# Output of a DFT surrogate for real and hypothetical materials

formula, space group, case, method, result
Mn₆FeCu, P4/mmm, -, ML-DFT (r2SCAN), B0 98 GPa
InCrS3, Pnma, "(001) surface, from the bulk band edges", ML-hybrid DFT (HSE06), ionisation energy 6.75 eV